Machine-learning estimates, not calculations

wurtzite GaN, Zr_Ga-F_i pair by ML-predicted HSE06 => binding energy when E_F lies at mid-gap 1.04 eV
α-quartz SiO2, P_Si substitutional defect paired with one S atom in place of a host O atom at nearest-neighbour distance by surrogate HSE06 => binding energy associated with P_Si(+1) + S_O(0) → P_Si–S_O(+1) 0.24 eV
monoclinic HfO2 [P21/c], single P atom replacing O with substitutional Sn on the Hf site as its nearest neighbour by surrogate HSE06 => Fermi-level-dependent binding energy at the host's own trapped hole's level 0.03 eV
quartz-type GeO2, S at a site normally held by O with the P_Ge substitutional defect as its nearest neighbour by surrogate HSE06 => charge-neutral pair binding energy -0.08 eV
monoclinic ZrO2, Ba replacing a Zr atom next to a Cl_O substitution by surrogate HSE06 => binding energy (positive if they attract) (Ba_Zr(-2) + Cl_O(+1) → Ba_Zr–Cl_O(-1)) 1.1 eV
alpha-SnO [P4/nmm], first-neighbour pair formed by substitutional Al on the Sn site and an interstitial Na atom by ML-predicted HSE06 => binding energy of the neutral pair 0.71 eV
zinc-blende GaAs, interstitial carbon beside a Ca_Ga substitution by ML-HSE06 => binding energy for all-neutral constituents 1.04 eV
cubic Sc2O3 [Ia-3], 1NN complex of substitutional Ta on the Sc site with C occupying one O site by ML-estimated HSE06 => binding energy (positive if they attract) (C_O(+1) + Ta_Sc(+2) → C_O–Ta_Sc(+3)) 0.17 eV
wurtzite ZnO, nearest-neighbor pair of an extra, interstitial Zn atom and Sc in place of one Zn atom by ML-HSE06 => binding energy (positive if they attract) (Sc_Zn(+1) + Zn_i(+2) → Sc_Zn–Zn_i(+3)) -0.93 eV
SiGe, ordered as zinc blende (the real alloy is random), nearest-neighbor pair of Sn in place of one Ge atom and Bi in place of one Si atom by surrogate HSE06 => equilibrium binding energy at the conduction band's bottom 0.03 eV
bulk 2H-MoS2, one K atom in an interstitial position directly beside one Li atom in an interstitial position by ML-HSE06 => association energy for K_i(+1) + Li_i(+1) → K_i–Li_i(+2) -0.32 eV
silicon, interstitial Co next to interstitial H by ML-estimated HSE06 => binding energy (positive if they attract) (between neutral defects) 1.71 eV
tetragonal SrTiO3 [I4/mcm], complex of substitutional In on the Ti sublattice and a Cu atom at an interstitial site by surrogate HSE06 => equilibrium binding energy at the host's own trapped hole's level 0.23 eV
hexagonal La2O3, 1NN complex of the Si-on-La substitution with interstitial C by ML-HSE06 => binding energy of the pair in charge state +1 1.57 eV
4H-SiC [P63mc], Ga_C-Sc_Si pair by estimated HSE06 => association energy for Ga_C(0) + Sc_Si(-1) → Ga_C–Sc_Si(-1) 0.31 eV
2H-WS2 [P63/mmc], Hf on W's site next to Mo on W's site by ML-HSE06 => binding energy of the pair in charge state -1 -0.07 eV
bixbyite In2O3, V_O vacancy paired with a Cl interstitial by surrogate HSE06 => energy gain upon v_O(+2) + Cl_i(+1) → v_O–Cl_i(+3) -0.42 eV
rutile SnO2 [P42/mnm], Cd on Sn's site next to interstitial Cl by estimated HSE06 => binding energy (positive if they attract) (Cd_Sn(+1) + Cl_i(+1) → Cd_Sn–Cl_i(+2)) 0.89 eV
α-Al2O3, N substituting for O beside Li at an Al site by surrogate HSE06 => binding energy of the neutral pair 2.42 eV
germanium, Mn_i interstitial beside F at a Ge site by ML-HSE06 => binding energy (positive if they attract) (Fermi level at mid-gap) 1.78 eV
monoclinic Ga2O3, first-neighbour pair formed by the B-on-Ga substitution and Be substituting for Ga by estimated HSE06 => energy lowering upon pairing, B_Ga(0) + Be_Ga(-1) → B_Ga–Be_Ga(-1) 0.01 eV
zinc-blende ZnS, Mg on Zn's site next to Sn on Zn's site by ML-estimated HSE06 => charge-conserving binding energy for Mg_Zn(0) + Sn_Zn(+2) → Mg_Zn–Sn_Zn(+2) 0.09 eV
Hf0.5Zr0.5O2 in hafnia's polar orthorhombic form, with Hf and Zr in alternate (001) planes, Fe on Zr's site next to Ti on Hf's site by surrogate HSE06 => binding energy (positive if they attract) (Fe_Zr(-1) + Ti_Hf(0) → Fe_Zr–Ti_Hf(-1)) 0.12 eV
β-Si3N4, B_Si-Be_Si pair by ML-estimated HSE06 => complex binding energy for total charge 0 0.95 eV
h-BN, C on N's site next to interstitial K by estimated HSE06 => binding energy evaluated at the valence band's top 0.28 eV
zinc-blende GaP, Mg on Ga's site next to interstitial F by surrogate HSE06 => energy lowering upon pairing, Mg_Ga(-1) + F_i(-1) → Mg_Ga–F_i(-2) -0.01 eV
diamond (C), Si on the C sublattice paired with an extra Cu atom between lattice sites at nearest-neighbour distance by ML-estimated HSE06 => binding energy when E_F lies at the conduction band's bottom 0.58 eV
crystalline InGaZnO4, with Ga and Zn ordered in rows, Sn occupying one Ga site with the Ga_i defect as its nearest neighbour by surrogate HSE06 => binding energy for all-neutral constituents -0.33 eV